Machine-learning estimates, not calculations

crystal; symmetry; system; theory; remark; result
rhombohedral AlLaO3; R-3c, #167; defect pair of N at the O position and As at the Al position (NO–AsAl); surrogate HSE06; shallow levels aren't counted; (+3/+5) thermodynamic transition level above the valence band edge 0.88 eV
2H-WS2; P63/mmc; Se on S's site next to interstitial Be; surrogate HSE06; shallow levels aren't counted; (0/+1) thermodynamic transition level above the valence band edge 1 eV
monoclinic ZrO2; -; defect pair of N at an interstitial site and Cu at an interstitial site (N_i–Cu_i); ML-estimated HSE06; shallow levels aren't counted; (-3/-1) thermodynamic transition level above the valence band edge 5.01 eV
wurtzite AlN; P63mc; K on Al's site next to W on Al's site; surrogate HSE06; shallow levels aren't counted; (+1/+2) thermodynamic transition level above the valence band edge 0.91 eV
monoclinic Ga2O3; -; defect pair of Sn at the Ga position and Sb at the Ga position (SnGa–SbGa); ML-estimated HSE06; shallow levels aren't counted; (+1/+3) thermodynamic transition level above the valence band edge 3.02 eV
wurtzite BeO; P6_3mc, #186; defect pair of Cr at an interstitial site and S at the O position (Cr_i–S_O); ML-predicted HSE06; shallow levels aren't counted; (-2/-1) thermodynamic transition level above the valence band edge 8.51 eV
cubic GaP; -; defect pair of Nb at the Ga position and B at the Ga position (NbGa–BGa); estimated HSE06; shallow levels aren't counted; (+1/+2) thermodynamic transition level above the valence band edge 0.56 eV
cubic Sc2O3; -; defect pair of the O self-interstitial and Ti at the Sc position (O_i–Ti_Sc); ML-HSE06; shallow levels aren't counted; (+1/+2) thermodynamic transition level above the valence band edge 0.64 eV
sinoite (Si2N2O); -; defect pair of P at the Si position and Be at the Si position (PSi–BeSi); ML-predicted HSE06; shallow levels aren't counted; (-3/-1) thermodynamic transition level above the valence band edge 5.92 eV
C-type Y2O3; -; defect pair of Mn at an interstitial site and F at an interstitial site (Mn_i–F_i); ML-HSE06; shallow levels aren't counted; (+2/+3) thermodynamic transition level above the valence band edge 0.96 eV
2H-MoS2; -; defect pair of a S vacancy defect and Be at the Mo position (VS–BeMo); surrogate HSE06; shallow levels aren't counted; (-1/0) thermodynamic transition level above the valence band edge 0.57 eV
tetragonal rutile SnO2; -; defect pair of a Sn antisite on the O site and Cd at the Sn position (SnO–CdSn); ML-predicted HSE06; shallow levels aren't counted; (+2/+4) thermodynamic transition level above the valence band edge 1.34 eV
4H-SiC; -; defect pair of a C vacancy defect and a Si antisite on the C site (VC–SiC); estimated HSE06; shallow levels aren't counted; (-1/0) thermodynamic transition level above the valence band edge 2.55 eV
alpha-GaN; -; defect pair of F at an interstitial site and C at the N position (F_i–C_N); estimated HSE06; shallow levels aren't counted; (0/+2) thermodynamic transition level above the valence band edge 0.92 eV
HfZrO4 (hafnium zirconium oxide); Pc, #7; defect pair of Ti at the Zr position and N at the O position (TiZr–NO), alloy in an ordered configuration; ML-HSE06; shallow levels aren't counted; (-2/-1) thermodynamic transition level above the valence band edge 4.2 eV
cubic GaAs; -; defect pair of Ti at the Ga position and an As antisite on the Ga site (TiGa–AsGa); estimated HSE06; shallow levels aren't counted; (0/+1) thermodynamic transition level above the valence band edge 0.85 eV
α-quartz GeO2; -; defect pair of a Ge vacancy defect and Ti at the Ge position (VGe–TiGe); estimated HSE06; shallow levels aren't counted; (-4/-2) thermodynamic transition level above the valence band edge 4.72 eV
beta-Si3N4; -; defect pair of Ti at the Si position and I at the N position (TiSi–IN); ML-HSE06; shallow levels aren't counted; (-1/0) thermodynamic transition level above the valence band edge 4.46 eV
zinc-blende InP; F-43m; Ge on In's site next to W on In's site; ML-estimated HSE06; shallow levels aren't counted; (+3/+4) thermodynamic transition level above the valence band edge 0.05 eV
zinc-blende ZnS; F-43m; As on S's site next to a vacancy of Zn; surrogate HSE06; shallow levels aren't counted; (-3/-2) thermodynamic transition level above the valence band edge 2.59 eV
monoclinic HfO2; P2_1/c, #14; defect pair of F at an interstitial site and Re at the Hf position (F_i–Re_Hf); ML-HSE06; shallow levels aren't counted; (0/+1) thermodynamic transition level above the valence band edge 2.88 eV
rutile TiO2; P4_2/mnm, #136; defect pair of Cr at an interstitial site and a Ti vacancy defect (Cr_i–v_Ti); ML-HSE06; shallow levels aren't counted; (-1/+2) thermodynamic transition level above the valence band edge 0.92 eV
BN; F-43m; Ti on B's site next to a vacancy of B; ML-estimated HSE06; shallow levels aren't counted; (-1/0) thermodynamic transition level above the valence band edge 2.28 eV
theta-Al2O3; C2/m; C on Al's site next to Sc on Al's site; ML-HSE06; shallow levels aren't counted; (+1/+2) thermodynamic transition level above the valence band edge 0.4 eV